Estimated by a model fitted to DFT

When a Mg-for-Si substitution next to interstitial C in β-silicon nitride (P63/m) is calculated with ML-HSE06, the binding energy (positive if they attract) (between neutral defects) is 4.42 eV. When a Na-for-Al substitution next to a Te-for-O substitution in alpha-aluminium oxide (R-3c) is calculated with surrogate HSE06, the binding energy (positive if they attract) (between neutral defects) is 4.12 eV. We ran ML-predicted HSE06 on Ga on Si's site next to interstitial N in 4H-SiC (P63mc) and found that its binding energy (positive if they attract) (Ga_Si(0) + N_i(+1) → Ga_Si–N_i(+1)) is 1.15 eV. When a F-for-O substitution next to a Si-for-Zr substitution in monoclinic ordered Hf0.5Zr0.5O2 (Pc) (alloy in an ordered configuration) is calculated with estimated HSE06, the binding energy (positive if they attract) (F_O(+1) + Si_Zr(-2) → F_O–Si_Zr(-1)) is 0.7 eV. When a substitutional Ga dopant next to interstitial vanadium in Si (silicon) is calculated with surrogate HSE06, the binding energy (positive if they attract) (Ga_Si(-1) + vanadium_i(+1) → Ga_Si–vanadium_i(0)) is 0.66 eV. When Hf on Zr's site next to W on Zr's site in monoclinic ZrO2 (P21/c) is calculated with estimated HSE06, the binding energy (positive if they attract) (between neutral defects) is 0.02 eV. We ran ML-HSE06 on a Sb-for-La substitution next to a Sn-for-La substitution in rhombohedral lanthanum aluminum oxide (R-3c) and found that its binding energy (positive if they attract) (between neutral defects) is 0.28 eV. When a C-for-Ce substitution next to a Na-for-Ce substitution in ceria (cerium(IV) oxide) (Fm-3m) is calculated with estimated HSE06, the binding energy (positive if they attract) (Fermi level at mid-gap) is 0.83 eV. We ran ML-HSE06 on a Te-for-N substitution next to a Zn-for-Al substitution in AlN (aluminum nitride) and found that its binding energy (positive if they attract) (Te_N(+1) + Zn_Al(-1) → Te_N–Zn_Al(0)) is 1.17 eV. We ran estimated HSE06 on an I-for-O substitution next to a Sn-for-Hf substitution in monoclinic hafnium dioxide (P21/c) and found that its binding energy (positive if they attract) (I_O(+3) + Sn_Hf(0) → I_O–Sn_Hf(+3)) is 0.4 eV. We ran ML-estimated HSE06 on interstitial N next to interstitial vanadium in alpha-quartz germanium oxide (P3121) and found that its binding energy (positive if they attract) (N_i(-1) + vanadium_i(0) → N_i–vanadium_i(-1)) is 2.75 eV. When Ge on In's site next to La on In's site in bixbyite In2O3 (Ia-3) is calculated with ML-estimated HSE06, the binding energy (positive if they attract) (between neutral defects) is 0.2 eV. We ran ML-predicted HSE06 on a Hf-for-In substitution next to a Sb-for-Zn substitution in monoclinic InGaZnO4 (IGZO) (P2/m) (alloy in an ordered configuration) and found that its binding energy (positive if they attract) (Fermi level at mid-gap) is -0.65 eV. We ran estimated HSE06 on an Ag-for-La substitution next to an O interstitial in hexagonal lanthanum(III) oxide and found that its binding energy (positive if they attract) (Fermi level at the conduction band's bottom) is 0 eV. We ran ML-HSE06 on a Cu-for-Ti substitution next to a N-for-O substitution in rutile titania (P42/mnm) and found that its binding energy (positive if they attract) (Cu_Ti(-2) + N_O(-1) → Cu_Ti–N_O(-3)) is -0.01 eV. When a Si vacancy next to interstitial Fe in alpha-quartz silicon dioxide (P3221) is calculated with ML-predicted HSE06, the binding energy (positive if they attract) (Fermi level at the conduction band's bottom) is 1.92 eV.